crystal; space group; method; largest atomic moment [μB]
La2Ni2O5 (lanthanum nickel oxide); #14; ML-r2SCAN+U+rVV10; 1.65